At the ML-DFT-r2SCAN level, Y5Ni2Au in Pnma shows a ρ·λ of 28.6 ×10⁻¹⁶ Ω m².

At the ML-DFT-r2SCAN level, ordered KSnSb0.5As0.5 in Pc shows an electronic band gap at the r2SCAN level without SOC of 0.57 eV.

According to ML-r2SCAN+U, GaMoO4 in Cmmm has a largest phonon DOS gap of 0 1/cm.

According to ML-r2SCAN+rVV10, C22H26Ru4O4 in P-1 has a predicted slope of the minimum direct gap vs. ln(V/V_0) of -0.08 eV.

According to ML-DFT-r2SCAN, Ir4Ta3Ge in I4/mmm has a Pugh's ductility index (B/G) of 2.76.

At the ML-DFT-r2SCAN level, RbAg3S3 in R-3 shows a width of the photon-energy range with hyperbolic dispersion of 0.257 eV.

According to ML-DFT-r2SCAN, SrAuSi in P213 has a R at the reflectance dip of 40.1 %.

At the ML-r2SCAN+rVV10 level, a film of nickel monoaluminide (110) on La-terminated lanthanum oxyorthosilicate (010) (X1 oxyorthosilicate structure) shows an interfacial separation of 2.15 Å.